All results below come from a machine-learned surrogate that estimates what the named method would give; none is a calculation or measurement. Some random noise has been added.

Method: ML-predicted HSE06; property: complex binding energy (sum of the two neutral formation energies minus that of the neutral pair); structure: the first-neighbour pair formed by one Ni atom in place of a host Si atom and the Cr_Si substitutional defect in SiGe, ordered as zinc blende (the real alloy is random); value: about 0.2 eV.
The work of adhesion (energy per area to part the interface into relaxed surfaces, leaving the impurity where the energy is lower) for a film of Sn(100) on baddeleyite-type HfO2(001) with 3.8 B atoms per square nanometre at the interface (remark: this method failed a lab check: a work of adhesion's change between two substrates), according to ML-predicted r2SCAN+rVV10, is 1.09 J/m².
Question: For the centre in tetragonal SrTiO3 resulting from the capture of Mo at an interstitial site by the V_O defect, what is the pair binding strength (energy by which the neutral pair lies below its separate neutral constituents) in ML-predicted HSE06? Answer: about 1.47 eV.
The best-site segregation energy (interface minus semiconductor interior) that ML-predicted r2SCAN assigns to the Zn_i defect where Nb3Ge meets Si(001) (remark: an idealized interface) is -2.4 eV.
The ML-predicted HSE06 pair dissociation energy (energy needed to split the neutral pair into isolated neutral defects) for Ge on the W sublattice with C at an interstitial site as its nearest neighbour in bulk 2H-WSe2 is about 1.6 eV.
System: the B4V complex in silicon with the Co interstitial attached; functional: ML-predicted HSE06; neutral-interstitial binding energy: about 2.04 eV.
Note on amorphous Al0.6Ti0.4O1.7 on Si(001) with substitutional Ga on the Si site at the interface (remark: an idealized interface; a learned potential made the glass): dopant segregation energy (best interface site relative to the semiconductor interior, negative if the interface is preferred) with ML-predicted r2SCAN is 0.3 eV.
The ML-predicted r2SCAN functional places the interfacial segregation energy for an interface between Nb5Si3 (relaxed from COD 1528784) and Ge(111) containing the H interstitial (remark: an idealized interface) at -2.25 eV.
The neutral complex binding energy obtained with ML-predicted HSE06 for the first-neighbour pair formed by an interstitial H atom and Cd substituting for Ga in GaN (P63mc) is about 3.86 eV.
In the ML-predicted r2SCAN description of an extra Au atom between lattice sites at the interface of amorphous Al2Hf2O7 on Si(001) (remark: an idealized interface; a learned potential made the glass), the best-site segregation energy is -1.2 eV.
At the ML-predicted HSE06 level, the interstitial trapping energy (energy before capture minus energy after, neutral charge states throughout) for the defect in silicon made by adding one Au atom in an interstitial position to the P2V complex is 5.3 eV.
The value we adopt for the ML-predicted r2SCAN best-site segregation energy of an interstitial Cu atom in the interfacial region of amorphous Ga2O3/Si3Ge(001) (remark: an idealized interface; a learned potential made the glass) is about -1.16 eV.
In the case of substitutional B located at the Si(001)/TaAl3 boundary (remark: an idealized interface), the segregation energy (best interface site versus semiconductor bulk, negative values favour pile-up) from ML-predicted r2SCAN is about -0.80 eV.
ML-predicted HSE06 puts the neutral-pair binding energy for a pair of adjacent defects in HfZrO4 comprising an extra Al atom between lattice sites and Fe at a site normally held by Hf at 6.6 eV.
The ML-predicted r2SCAN functional places the impurity-modified work of separation for Sn(100) in contact with CuAl2-type Ni2B(101) across an interface containing Cl at 8.8 atoms per nm² (remark: not checked against measurements) at about 0.5 J/m².
For the nearest-neighbour pair of Au on a host lattice site and the B interstitial in Ge (Fd-3m), the defect-pair binding energy (all species neutral, positive for attraction) expected from ML-predicted HSE06 is 1.9 eV.
In ML-predicted r2SCAN, the work of adhesion (energy per area to part the interface into relaxed surfaces, leaving the impurity where the energy is lower) associated with tetragonal zirconia-type ZrO2(101) covered first with an amount of B equivalent to 1.07 ML and then with Ag(001) (remark: not checked against measurements) is about 1.03 J/m2.
